Machine-learning estimates, not calculations

| Crystal | Functional | Remark | Work of separation [J/m²] |
|---|---|---|---|
| orthorhombic SrY<sub>2</sub>O<sub>4</sub> (100) grown on orthorhombic SrZnO<sub>2</sub> (100) | ML-r2SCAN+rVV10 | - | 2.4 |
| tetragonal BaTiO<sub>3</sub> (100) grown on hexagonal CuScO<sub>2</sub> (11-20) | ML-r2SCAN+rVV10 | - | 1.7 |
| orthorhombic Bi<sub>2</sub>TeO<sub>6</sub> (010) grown on orthorhombic Ta<sub>3</sub>N<sub>5</sub> (110) | ML-r2SCAN+rVV10 | - | 1.78 |
| hexagonal MoC (10-10) grown on cubic ErSb (100) | ML-r2SCAN+rVV10 | - | 2.05 |
| orthorhombic CrSBr (001) grown on trigonal SrMg<sub>2</sub>Bi<sub>2</sub> (10-11) | ML-r2SCAN+rVV10 | - | 0.22 |
| monoclinic NbSe<sub>3</sub> (001) grown on cubic CoAl (110) | ML-r2SCAN+rVV10 | - | 1.69 |
| hexagonal AlB<sub>2</sub> (10-12) grown on cubic Na (110) | ML-r2SCAN+rVV10 | - | 1.41 |
| Pm-3m LuMg(100) on I41/a CaMoO4(101) | ML-r2SCAN+rVV10 | this method failed a lab check: work of separation | 2.33 |
| tetragonal Zr<sub>2</sub>Si (001) grown on W (110) (Im-3m) | ML-r2SCAN+rVV10 | - | 4.78 |
| C2/m TiO(20-1) on I-4 Ni3P(110) | ML-r2SCAN+rVV10 | - | 3.05 |
| hexagonal Ru<sub>2</sub>B<sub>3</sub> (10-12) grown on tetragonal BaWO<sub>4</sub> (101) | ML-r2SCAN+rVV10 | this method failed a lab check: work of separation | 1.15 |
| HfO<sub>2</sub> (010) (Pbca) grown on rhombohedral ZnPdF<sub>6</sub> (01-12) | ML-r2SCAN+rVV10 | - | 1.66 |